Estimates, from a fitted model

ML-estimated Debye θ [kelvin]
ErRh₄C₄ = 392
Sr₁.₆Zn₀.₄YIrO₆ = 386
Sb6O7 = 263
Pr₂Ta₂Cu₃P₂O₈ = 366
NaNi₃P₂ = 385
BP₀.₇₅As₀.₂₅ = 845
YbNiF₂ = 315
Sc3Pb = 262
Nb0.63Mo0.37B2 = 816
WF₅.₂₅Cl₀.₇₅ = 165
YCu₂Pb = 236
MnSbPt₅ = 234
CdIr2 = 243
YGe₂Os₂ = 275
Pb₀.₁Sn₀.₉Se₀.₃Te₀.₇ = 196
LaP2Ir2 = 302
BaTlCuF₇ = 257
Nb2V3.2Si0.8 = 442
YbPrGe₄ = 242
In₂O = 215
SmCu11Ti = 309
Na2CdGe = 223
LaRhIn = 209
SrCu₂As₁.₆Sb₀.₄ = 227
EuPd2Ga3 = 268
Sc₀.₂Sb₀.₈Ag₀.₄Te₂ = 164
SnPt2 (Fd-3m) = 221
Fe₂Mo₃Se₁₂ = 183
CrGeO₃ = 528
Cr₄Ir₇Ga₆ = 314
LaFeAs₀.₉Sb₀.₁O₀.₈₅ = 306
Pd₁.₀₂₆Zn₀.₀₅₄Ge (No. 198) = 280